Estimated by a model fitted to DFT

monoclinic HfO2 (P21/c), nearest-neighbor pair of a Li interstitial and an extra, interstitial Li atom by surrogate HSE06 → binding energy (positive if they attract) (between neutral defects) 0.76 eV